Estimated by a model fitted to DFT

Task: estimate the ML-predicted HSE06 result for the Na_Si substitutional defect next to Mg on the C sublattice in 4H-SiC (P63mc) (remark: shallow levels aren't counted).
Answer: -1/-2 charge-state transition energy above the VBM 2.41 eV

Q: What does ML-estimated HSE06 give for Cu in place of one Hf atom paired with a Ta_Hf substitution in m-HfO2 (remark: shallow levels aren't counted)?
A: The thermodynamic -2/-3 level above the valence band is 5.25 eV.

Task: estimate the ML-HSE06 result for the first-neighbour pair formed by the Cd_Al substitutional defect and the Sn-on-Al substitution in α-Al2O3.
Answer: charge-neutral pair binding energy 5.52 eV

Task: estimate the surrogate HSE06 result for the 1NN complex of the Al-on-Si substitution with Ag substituting for Si in α-quartz SiO2.
Answer: stabilization energy of the pair in Ag_Si(0) + Al_Si(-1) → Ag_Si–Al_Si(-1) 0.89 eV